Estimated by a model fitted to DFT

| formula | method | remark | result |
|---|---|---|---|
| Sc(0001) on Mg-ended MgB2(0001) (aluminium diboride structure) | ML-estimated r2SCAN+rVV10 | this method has passed no lab check, and failed one on pairs that react | work of interfacial separation per unit area 2.14 J m-2 |
| trigonal MgBe2N2 (10-11) on top of tetragonal LaCuOS (001) | ML-estimated r2SCAN+rVV10 | - | interface separation energy 1.08 J m-2 |
| hexagonal Mg (10-10) on top of cubic YbIn (111) | ML-estimated r2SCAN+rVV10 | - | interface separation energy 1.7 J m-2 |
| P42/nmc ZrO2(100) on F-43m CdS(110) | ML-estimated r2SCAN+rVV10 | - | interface separation energy 0.7 J m-2 |
| trigonal AlAsO4 (10-12) on top of cubic CsAu (110) | ML-estimated r2SCAN+rVV10 | - | interface separation energy 1.61 J m-2 |
| orthorhombic Cs2S3 (110) on top of orthorhombic AgCuS (100) | ML-estimated r2SCAN+rVV10 | - | interface separation energy 0.47 J m-2 |
| cubic KCl (110) on top of orthorhombic BaSiN2 (010) | ML-estimated r2SCAN+rVV10 | - | interface separation energy 0.38 J m-2 |
| cubic Mo3Si (100) on top of cubic Mo (110) | ML-estimated r2SCAN+rVV10 | - | interface separation energy 4.73 J m-2 |
| tetragonal Ta2Se (001) on top of cubic CaSe (100) | ML-estimated r2SCAN+rVV10 | this method failed a lab check: work of separation | interface separation energy 0.39 J m-2 |
| tetragonal WSi2 (110) on top of orthorhombic InSbS3 (001) | ML-estimated r2SCAN+rVV10 | this method failed a lab check: work of separation | interface separation energy 1.01 J m-2 |
| tetragonal WSi2 (001) on top of cubic V3Sn (100) | ML-estimated r2SCAN+rVV10 | - | interface separation energy 3.88 J m-2 |
| tetragonal Ta3B2 (111) on top of rhombohedral RbTbSe2 (10-11) | ML-estimated r2SCAN+rVV10 | this method failed a lab check: work of separation | interface separation energy 1.34 J m-2 |
| tetragonal Hf3Si2 (111) on top of cubic Cu (100) | ML-estimated r2SCAN+rVV10 | - | interface separation energy 3.34 J m-2 |
| tetragonal Nb3B2 (100) on top of cubic HfMo2 (111) | ML-estimated r2SCAN+rVV10 | - | interface separation energy 5.12 J m-2 |
| P-62m Pt2Ge(10-11) on Im-3m Ta(100) | ML-estimated r2SCAN+rVV10 | - | interface separation energy 5.4 J m-2 |
| Tl (0001) bonded to Ni2Si (101) (Co2Si structure) | ML-estimated r2SCAN+rVV10 | this method has passed no lab check, and failed one on pairs that react | work of interfacial separation per unit area 1.7 J m-2 |
| cubic Ag (100) on top of cubic PbSe (100) | ML-estimated r2SCAN+rVV10 | this method failed a lab check: work of separation | interface separation energy 0.99 J m-2 |
| cubic SrN2O6 (100) on top of tetragonal ZnAl2Se4 (001) | ML-estimated r2SCAN+rVV10 | - | interface separation energy 0.43 J m-2 |
| tetragonal BaCu2O2 (001) on top of orthorhombic SrHfO3 (010) | ML-estimated r2SCAN+rVV10 | - | interface separation energy 2.48 J m-2 |
| Pm-3m RbGeI3(100) on F-43m NbFeSb(100) | ML-estimated r2SCAN+rVV10 | - | interface separation energy 1.25 J m-2 |
| hexagonal YB2 (10-11) on top of TiSi2 (010) [Fddd] | ML-estimated r2SCAN+rVV10 | - | interface separation energy 2.55 J m-2 |
| monoclinic LuTaO4 (010) on top of rhombohedral TlBiTe2 (0001) | ML-estimated r2SCAN+rVV10 | - | interface separation energy 0.32 J m-2 |
| orthorhombic ThS2 (100) on top of orthorhombic Ba2PdF6 (100) | ML-estimated r2SCAN+rVV10 | - | interface separation energy 1.76 J m-2 |
| cubic NiMnSb (100) on top of cubic ErSb (100) | ML-estimated r2SCAN+rVV10 | - | interface separation energy 2.58 J m-2 |
| hexagonal HfB2 (10-11) on top of cubic ScAl3 (100) | ML-estimated r2SCAN+rVV10 | - | interface separation energy 3.14 J m-2 |
| Ta (110) bonded to TiSi-terminated Ti5Si3 (10−11) (Mn5Si3 structure) | ML-estimated r2SCAN+rVV10 | this method has passed no lab check, and failed one on pairs that react | work of interfacial separation per unit area 4 J m-2 |
| Im-3m Mo(110) on I4/mcm V5Si3(110) | ML-estimated r2SCAN+rVV10 | - | interface separation energy 5.02 J m-2 |
| hexagonal NdGa2 (10-11) on top of tetragonal TbPO4 (110) | ML-estimated r2SCAN+rVV10 | this method failed a lab check: work of separation | interface separation energy 1.02 J m-2 |
| cubic YRh2 (100) on top of cubic GaP (110) | ML-estimated r2SCAN+rVV10 | this method failed a lab check: work of separation | interface separation energy 2.29 J m-2 |
| P4/mmm MnPt(001) on Im-3m Li(110) | ML-estimated r2SCAN+rVV10 | - | interface separation energy 2.83 J m-2 |
| cubic MgIn2S4 (100) on top of cubic CdO (100) | ML-estimated r2SCAN+rVV10 | - | interface separation energy 0.55 J m-2 |
| monoclinic NbSb2 (20-1) on top of cubic TbMg (100) | ML-estimated r2SCAN+rVV10 | - | interface separation energy 2.63 J m-2 |